boron arsenide (001) contacted by ruthenium diboride
functional: ML-DFT (r2SCAN)
interface energy: 1.7 J/m²

monoclinic IrO6ScSr3 (space group P2_1/c), T = 300 K
functional: ML-DFT (r2SCAN)
isotopically pure lattice thermal conductivity: 5 W/(m K)

InxGa1−xAs (x = 0.875)/aluminum antimonide heterostructure grown on ZnSe(001)
functional: ML-HSE06 + SOC
remark: this method failed a lab check
electron barrier from the first layer into the second: 0.6 eV

orthorhombic AuNaPb2Rb2Sn2 (space group Pmmn)
functional: ML-G0W0 with spin-orbit coupling
estimated band gap: 0.9 eV

a-H12Si52W36 (density 2.553 g/cm³)
functional: ML-r2SCAN+rVV10
remark: a learned potential made the glass
formation energy: 0.3 eV/atom

orthorhombic CsF5Ti (space group Pnma)
functional: ML-r2SCAN+rVV10
mean electron mass: 14 electron masses

cubic O3SrTh (space group Pm-3m)
functional: ML-DFT (r2SCAN)
electronic permittivity by r2SCAN: 4.0

LiSb2O4 (space group P2/m)
functional: ML-r2SCAN+U
energy of formation: -1.6 eV per atom